## In0.125Al0.875P/AlAs on In0.25Ga0.75As(001)
ML-HSE06 + SOC results
remark: this method failed a lab check
E_v(In₀.₁₂₅Al₀.₈₇₅P) - E_v(AlAs): -0.24 eV

## amorphous 73B2O3-19Na2O-8Al2O3 (mol%)
ML-r2SCAN with HSE06's shift results
remark: a learned potential made the glass; this method failed a lab check
predicted Tauc optical gap: 7.21 eV

## Y₆Sb₂AsPO₂ in #107
ML-r2SCAN results
free-carrier plasma frequency: 2.82 eV

## NpFeNiI₈ in #10, at 300 kelvin
ML-r2SCAN+U+rVV10 results
κ_lat without phonon-isotope scattering: 0.77 W/m·K

## Rh₃PdB₂(101) surface in #12
an ML model of the study of adsorption in HSE06 (starting from r2SCAN+rVV10's structures) results
E_ads(O) from HSE06: -0.13 eV

## amorphous Al59Sr36Si5 oxide
ML-r2SCAN+rVV10 results
remark: a learned potential made the glass
formation energy E_f: -3.26 eV atom⁻¹

## glassy In₁₈.₉Ti₁₀.₆Lu₈.₃O₆₂.₁
ML-r2SCAN+rVV10 results
remark: a learned potential made the glass
material density: 6.76 g/cm³

## Y₅Sn₃ on top of β-Ga₂O₃(100)
ML-r2SCAN with HSE06 band edges results
remark: this method failed a lab check
n-type SBH: 0.09 eV